According to ML-r2SCAN+rVV10, the V (100)/phosphorene monolayer junction has an unrelaxed W_sep of 7.02 J/m2.
According to ML-r2SCAN+rVV10, monolayer TiS3 on Ta(100) has an unrelaxed W_sep of 6.65 J/m2.